Surrogate-model predictions

trigonal Sb₂Te(0001)/W(100) (Im-3m)
functional: ML-predicted r2SCAN+rVV10
separation work: 2.77 J/m²

orthorhombic SrCaSi(001)/monoclinic LaNbO₄(010)
functional: ML-predicted r2SCAN+rVV10
separation work: 0.74 J/m²

Pm-3m VIr3(111) on Fm-3m CeO2(110)
functional: ML-predicted r2SCAN+rVV10
remark: this method failed a lab check: work of separation
separation work: 1.85 J/m²

hexagonal Be(0001)/cubic Cu₂O(111)
functional: ML-predicted r2SCAN+rVV10
remark: this method failed a lab check: work of separation
separation work: 2.91 J/m²

cubic Sc₃InN(110)/trigonal ZrS₂(0001)
functional: ML-predicted r2SCAN+rVV10
remark: this method failed a lab check: work of separation
separation work: 1.82 J/m²

cubic MgPd(111)/cubic LiH(100)
functional: ML-predicted r2SCAN+rVV10
remark: this method failed a lab check: work of separation
separation work: 1.17 J/m²

TaN(11-20) (P-62m)/rhombohedral LiPb(11-20)
functional: ML-predicted r2SCAN+rVV10
separation work: 1.58 J/m²

tetragonal MnPt(101)/tetragonal CoPt(100)
functional: ML-predicted r2SCAN+rVV10
separation work: 3.97 J/m²

tetragonal Nb₄N₅(100)/tetragonal CuAu(001)
functional: ML-predicted r2SCAN+rVV10
separation work: 2.44 J/m²

hexagonal WN(0001)/cubic MgAl₂O₄(111)
functional: ML-predicted r2SCAN+rVV10
remark: this method failed a lab check: work of separation
separation work: 3.09 J/m²

orthorhombic PdSe₂(001)/tetragonal BiOI(001)
functional: ML-predicted r2SCAN+rVV10
separation work: 0.32 J/m²

cubic Mo₃Si(110)/hexagonal Tc(0001)
functional: ML-predicted r2SCAN+rVV10
separation work: 5.08 J/m²

R-3m BaSiF6(10-10) on I-43d Sc4C3(100)
functional: ML-predicted r2SCAN+rVV10
separation work: 1.07 J/m²

cubic Mo(100)/rhombohedral KLaTe₂(11-20)
functional: ML-predicted r2SCAN+rVV10
remark: this method failed a lab check: work of separation
separation work: 1.45 J/m²

F-43m BeTe(110) on P-6m2 InSe(0001)
functional: ML-predicted r2SCAN+rVV10
separation work: 0.17 J/m²

R-3m Bi3Se4(0001) on P63/mmc WB2(0001)
functional: ML-predicted r2SCAN+rVV10
separation work: 3.22 J/m²

Hf(0001) on PdSi(011) (MnP structure)
functional: ML-predicted r2SCAN+rVV10
remark: this method has passed no lab check, and failed one on pairs that react
ideal work of separation (W_sep): 3.72 J/m²

cubic Cs₂PbCl₆(111)/hexagonal InN(0001)A
functional: ML-predicted r2SCAN+rVV10
separation work: 1.32 J/m²

Fm-3m CsF(100) on I4/mmm BaO2(110)
functional: ML-predicted r2SCAN+rVV10
separation work: 0.59 J/m²

CuAu(101) on top of calcite-type CaCO₃(10−14)
functional: ML-predicted r2SCAN+rVV10
remark: this method failed a lab check: a work of adhesion's change between two substrates
ideal work of separation (W_sep): 0.64 J/m²

cubic MgAu(100)/trigonal CaZn₂As₂(10-11)
functional: ML-predicted r2SCAN+rVV10
remark: this method failed a lab check: work of separation
separation work: 1.11 J/m²

cubic V(110)/SiO₂(001) (P4₁2₁2)
functional: ML-predicted r2SCAN+rVV10
remark: this method failed a lab check: work of separation
separation work: 2.9 J/m²

K(110) on top of rock salt-type LiF(001)
functional: ML-predicted r2SCAN+rVV10
remark: this method failed a lab check: a work of adhesion's change between two substrates
ideal work of separation (W_sep): 0.23 J/m²

P-6m2 NbN(10-10) on Pnnm RuSb2(010)
functional: ML-predicted r2SCAN+rVV10
remark: this method failed a lab check: work of separation
separation work: 0.86 J/m²